Estimated by a model fitted to DFT

* polar orthorhombic HfO2, I_O-Sr_Hf complex: estimated HSE06 binding energy (positive if they attract) (Fermi level at mid-gap) 0.93 eV